# Predictions of a model fitted to DFT for real and hypothetical materials (not calculations)

crystal, method, remark, ideal work of separation [J/m^2]
TiAl(101) on B-ended Mo2B(001) (CuAl2 structure), ML-r2SCAN+rVV10, this method failed a lab check, 4.39
HfO₂(001) (baddeleyite structure) covered by TiN(001), ML-r2SCAN+rVV10, this method failed a lab check, 1.40
Hf(0001) on WO3(010) (monoclinic tungsten trioxide structure), ML-r2SCAN+rVV10, this method failed a lab check, 3.61
VN(110) (rock salt type) covered by Cu(111), ML-r2SCAN+rVV10, this method failed a lab check, 2.84